Neural-network predictions for known or invented materials.

ZnMg3(P2O7)2 (P21/c)
functional: ML-r2SCAN shifted to the HSE06 gap
predicted onset above band gap: 0.75 eV

Cs2SiCl2F4 (No. 12)
functional: ML-r2SCAN+rVV10 shifted to the HSE06 gap
predicted onset above band gap: 0.29 eV

Li5Nb6O18 (No. 1)
functional: ML-r2SCAN shifted to the HSE06 gap
predicted onset above band gap: 0.13 eV

Cs3Rb3Cu6Se2S4 (P21/m)
functional: ML-r2SCAN+rVV10 shifted to the HSE06 gap
predicted onset above band gap: 0.19 eV

SrAgScS3 (No. 62)
functional: ML-r2SCAN shifted to the HSE06 gap
predicted onset above band gap: 0.39 eV

Y6TmHg3HI20 (No. 194)
functional: ML-r2SCAN+rVV10 shifted to the HSE06 gap
remark: 4f levels left out
predicted onset above band gap: 0.28 eV

La3SbO3 (No. 12)
functional: ML-r2SCAN shifted to the HSE06 gap
predicted onset above band gap: 0.21 eV

ScAl2N3 (No. 44)
functional: ML-r2SCAN shifted to the HSE06 gap
predicted onset above band gap: 0.45 eV

Mg5Ga4NiCl24 (No. 216)
functional: ML-r2SCAN+U+rVV10 shifted to the HSE06 gap
predicted onset above band gap: 0.24 eV

Cd5Te4S (No. 44)
functional: ML-r2SCAN shifted to the HSE06 gap
predicted onset above band gap: 0.07 eV

CsK3Li2Te3Se12 (No. 9)
functional: ML-r2SCAN+rVV10 shifted to the HSE06 gap
predicted onset above band gap: 0.12 eV

CdBi4Te5Se2 (No. 26)
functional: ML-r2SCAN+rVV10 shifted to the HSE06 gap
predicted onset above band gap: 0.25 eV

LiZrS2F (P21/m)
functional: ML-r2SCAN shifted to the HSE06 gap
predicted onset above band gap: 0.32 eV

AuFSe2 (P42/m)
functional: ML-r2SCAN+rVV10 shifted to the HSE06 gap
predicted onset above band gap: 0.54 eV

Tl4CoO4 (No. 2)
functional: ML-r2SCAN+U shifted to the HSE06 gap
predicted onset above band gap: 0.22 eV

CuC3N4H5S (No. 14)
functional: ML-r2SCAN+rVV10 shifted to the HSE06 gap
predicted onset above band gap: 0.10 eV

K2NpPuS4 (No. 10)
functional: ML-r2SCAN+rVV10 shifted to the HSE06 gap
predicted onset above band gap: 0.17 eV

CoPd2F9 (No. 5)
functional: ML-r2SCAN+U shifted to the HSE06 gap
predicted onset above band gap: 0.08 eV

Li8OBr3Cl3 (No. 166)
functional: ML-r2SCAN+rVV10 shifted to the HSE06 gap
predicted onset above band gap: 0.20 eV

thallium niobate (TlNbO3) (No. 163)
functional: ML-r2SCAN+rVV10 shifted to the HSE06 gap
predicted onset above band gap: 0.88 eV

SnAt2 (No. 164)
functional: ML-r2SCAN+rVV10 shifted to the HSE06 gap
predicted onset above band gap: 0.21 eV

K3NbSe4 (No. 217)
functional: ML-r2SCAN+rVV10 shifted to the HSE06 gap
predicted onset above band gap: 0.04 eV

LaCeH2Cl4 (No. 187)
functional: ML-r2SCAN+rVV10 shifted to the HSE06 gap
predicted onset above band gap: 0.18 eV

Ca3H5I (No. 63)
functional: ML-r2SCAN shifted to the HSE06 gap
predicted onset above band gap: 0.77 eV